Properties predicted by machine learning for real and hypothetical materials:

| Formula | Symmetry | System | Method | Result |
|---|---|---|---|---|
| Cs2CuBr5 | R3 | - | ML-r²SCAN+rVV10 | predicted band gap 0.37 eV |
| triclinic Ca<sub>2</sub>PbTiSi<sub>2</sub>O<sub>10</sub> | P-1, triclinic | - | ML-DFT-r2SCAN | predicted band gap 2.79 eV |
| cubic Li<sub>2</sub>CuP | F-43m, cubic | vacancy-mediated Li self-diffusion, path: the easiest | ML-HSE06 on a learned potential's paths | migration barrier 0.42 eV |
| Bi | C2/m | dilute Ga solute | ML-r²SCAN+rVV10 | heat of solution from its element 0.42 eV |